ML-r2SCAN+U shifted to the HSE06 gap gives NaYCoCrO$_6$ in P2 an Abbe value of 5.8.
ML-r2SCAN+rVV10 shifted to the HSE06 gap predicts that Si$_{30}$H$_{22}$Co$_2$N$_4$O$_{10}$ in P-1 has an Abbe value of 12.
ML-r2SCAN+rVV10 shifted to the HSE06 gap gives Fr$_8$Cs$_{12}$H$_{10}$Br$_5$F$_5$ in C2/c an Abbe value of 28.
ML-r2SCAN+rVV10 shifted to the HSE06 gap predicts that Ge12H8CdClN2O4 in P-1 has an Abbe value of 9.
ML-r2SCAN with independent particles and HSE06's gap gives Li$_2$TiSeO$_6$ in P2/c an Abbe value of 27.
ML-r2SCAN shifted to the HSE06 gap gives LiBe$_7$N$_5$ in P6$_3$/mmc an Abbe value of 42.
ML-r2SCAN shifted to the HSE06 gap gives Sr$_2$PuHf$_2$NpO$_{12}$ in P3m1 an Abbe value of 13.
ML-r2SCAN shifted to the HSE06 gap predicts that KLiSe$_2$O$_7$ in P-1 has an Abbe value of 49.
ML-r2SCAN shifted to the HSE06 gap gives KTiIO$_6$ in P312 an Abbe value of 27.
ML-r2SCAN+rVV10 shifted to the HSE06 gap gives La$_2$ZrO$_4$I$_2$ in P-1 an Abbe value of 25.
ML-r2SCAN+U shifted to the HSE06 gap gives BaFeTi(PO$_4$)$_3$ in R3c an Abbe value of 24.
ML-r2SCAN+U shifted to the HSE06 gap gives Cs$_2$NaCoF$_6$ in C2/m an Abbe value of 47.
ML-r2SCAN shifted to the HSE06 gap gives Sr$_2$SnTiO$_6$ in Fm-3m an Abbe value of 32.
ML-r2SCAN shifted to the HSE06 gap gives CdScO(AsO$_4$) in Pnma an Abbe value of 40.
ML-r2SCAN+rVV10 shifted to the HSE06 gap gives SrAt2 in P-3m1 an Abbe value of 17.
ML-r2SCAN+rVV10 shifted to the HSE06 gap predicts that C$_{10}$H$_{24}$N$_2$NiO$_6$ in C2 has an Abbe value of 72.